Surrogate-model predictions

ML-estimated r²SCAN+rVV10 gives Al-terminated Nb₂AlC(0001) with a Pd(111) overlayer (remark: this method has passed no lab check, and failed one on pairs that react) a work of separation of 4.93 J/m².
ML-estimated r²SCAN+rVV10 predicts that Pm3̄m YbHg(111) grown on Pm3̄m YbIn(111) has a work of separation of 2.28 J/m².
ML-estimated r²SCAN+rVV10 gives Fm3̄m Co₂FeGa(111) grown on Fm3̄m ThO₂(111) (remark: this method failed a lab check: work of separation) a work of separation of 2.06 J/m².
ML-estimated r²SCAN+rVV10 predicts that F4̄3m LiAlSi(110) grown on Fm3̄m LiH(100) has a work of separation of 0.43 J/m².
ML-estimated r²SCAN+rVV10 predicts that R3̄m SrCeN₂(101̄4) grown on I4/mmm BaO₂(001) has a work of separation of 1.42 J/m².
ML-estimated r²SCAN+rVV10 predicts that P4/mmm MnPd(001) grown on I4/mmm Ba₂PbO₄(001) (remark: this method failed a lab check: work of separation) has a work of separation of 1.97 J/m².
ML-estimated r²SCAN+rVV10 predicts that B-terminated AlB₂(0001) with an Au(001) overlayer (remark: this method has passed no lab check, and failed one on pairs that react) has a work of separation of 2.12 J/m².
ML-estimated r²SCAN+rVV10 predicts that Pmmn CuTe(001) on I4/mmm Gd2BiO2(001) has a work of separation of 2.01 J/m².
ML-estimated r²SCAN+rVV10 predicts that Pbam Ru₅Si₃(010) grown on Pmc2₁ AlGaN₂(100) [wurtzite (11-20)] (remark: this method failed a lab check: work of separation) has a work of separation of 2.39 J/m².
ML-estimated r²SCAN+rVV10 gives Pnma TiSi(001) grown on Fm3̄m Pd(110) a work of separation of 4.15 J/m².
ML-estimated r²SCAN+rVV10 predicts that I4₁/a SrMoO₄(001) grown on P4̄3m Cu₃NbSe₄(100) has a work of separation of 0.62 J/m².
ML-estimated r²SCAN+rVV10 predicts that Fm-3m Cu(100) on F-43m BeTe(100) (remark: this method failed a lab check: work of separation) has a work of separation of 1.68 J/m².
ML-estimated r²SCAN+rVV10 predicts that Cmcm YSi(001) grown on I4₁md NbAs(101) has a work of separation of 2.06 J/m².
ML-estimated r²SCAN+rVV10 gives P63/mmc Re(0001) on I4/mcm Zr2Si(211) a work of separation of 4.27 J/m².
ML-estimated r²SCAN+rVV10 gives Fm3̄m MnS(100) grown on P2₁/c LaTaO₄(001) a work of separation of 0.96 J/m².
ML-estimated r²SCAN+rVV10 predicts that Hf-terminated HfB₂(0001) with an Ir(001) overlayer (remark: this method has passed no lab check, and failed one on pairs that react) has a work of separation of 7.08 J/m².